Estimated by a model fitted to DFT

crystal	method	remark	work of separation [J/m²]
cubic Cs(110)/cubic InP(110) interface	ML-estimated r2SCAN+rVV10	this method failed a lab check: work of separation	0.79
tetragonal CoSn₂(101)/rhombohedral LiPb(11-20) interface	ML-estimated r2SCAN+rVV10	-	1.05
C2/m Ta2Te3(20-1) on P42/n Nb3Si(100)	ML-estimated r2SCAN+rVV10	-	1.47
C2/c Pd5B2(100) on P63/mmc NiAs(10-10)	ML-estimated r2SCAN+rVV10	-	2.69
F-43m AlAs(110) on I-42d CuGaSe2(103)	ML-estimated r2SCAN+rVV10	-	0.88
orthorhombic ScGe₂(010)/orthorhombic Bi₂S₃(100) interface	ML-estimated r2SCAN+rVV10	this method failed a lab check: work of separation	1.49
cubic Rh₂P(111)/tetragonal Ti₅Si₄(100) interface	ML-estimated r2SCAN+rVV10	-	3.9
tetragonal Mo₂N(100)/tetragonal Ta₃B₂(100) interface	ML-estimated r2SCAN+rVV10	-	4.41
P63/mmc PtSb(10-10) on Cmcm DyCl3(010)	ML-estimated r2SCAN+rVV10	this method failed a lab check: work of separation	0.22
tetragonal In(110)/cubic RuSi(100) interface	ML-estimated r2SCAN+rVV10	this method failed a lab check: work of separation	2.31
P6/mmm HfB2(10-11) on P4/mmm CuAu(101)	ML-estimated r2SCAN+rVV10	-	2.93
cubic SrHg(110)/cubic BaZrO₃(100) interface	ML-estimated r2SCAN+rVV10	this method failed a lab check: work of separation	1.47
RuAl(110) on SrSnO3(001) (orthorhombic perovskite structure)	ML-estimated r2SCAN+rVV10	this method failed a lab check: a work of adhesion's change between two substrates	2.36
P63/mmc Pt2Si3(0001) on Pm-3m Ni3Si(110)	ML-estimated r2SCAN+rVV10	-	4.31
orthorhombic Mo₂C(101)/orthorhombic Mg₂SiO₄(100) interface	ML-estimated r2SCAN+rVV10	this method failed a lab check: work of separation	1.62
cubic TiRu(110)/orthorhombic YSi(001) interface	ML-estimated r2SCAN+rVV10	-	2.96
tetragonal MoO₂(001)/cubic Co₂MnSn(111) interface	ML-estimated r2SCAN+rVV10	-	2.72
Ga(010) in contact with SnO2-terminated BaSnO₃(001)	ML-estimated r2SCAN+rVV10	this method failed a lab check: a work of adhesion's change between two substrates	1.63
hexagonal Zr(0001)/tetragonal NbGa₃(112) interface	ML-estimated r2SCAN+rVV10	-	3.53
Pnma Ir3Si4(100) on P63/mmc LaSeF(10-10)	ML-estimated r2SCAN+rVV10	this method failed a lab check: work of separation	0.82
cubic HgPo(100)/orthorhombic IrSi(011) interface	ML-estimated r2SCAN+rVV10	-	1.46
tetragonal BaHfN₂(001)/cubic GaSb(110) interface	ML-estimated r2SCAN+rVV10	-	0.45
cubic La₂Zr₂O₇(110)/orthorhombic ThSe₂(101) interface	ML-estimated r2SCAN+rVV10	-	0.61
tetragonal Mo₂B(001)/cubic TmMg(100) interface	ML-estimated r2SCAN+rVV10	-	4.29
Pm-3m YbIn(100) on Cmcm FeAl6(001)	ML-estimated r2SCAN+rVV10	-	2.31
cubic MgCu₂(110)/rhombohedral Ni₃S₂(01-12) interface	ML-estimated r2SCAN+rVV10	-	3
hexagonal NbB₂(10-11)/tetragonal V₈N(100) interface	ML-estimated r2SCAN+rVV10	-	5.71
hexagonal CuS(0001)/monoclinic Pt₅Se₄(001) interface	ML-estimated r2SCAN+rVV10	-	1.03
I4/mmm Pa(101) on P-3m1 La2O3(0001)	ML-estimated r2SCAN+rVV10	this method failed a lab check: work of separation	2.12
cubic ZrN(100)/cubic Li(110) interface	ML-estimated r2SCAN+rVV10	-	1.44
Ag(001) on Pd2Si(10−11) (Fe2P structure)	ML-estimated r2SCAN+rVV10	this method has passed no lab check, and failed one on pairs that react	2.15
cubic AlSb(110)/cubic La₂Hf₂O₇(110) interface	ML-estimated r2SCAN+rVV10	-	0.85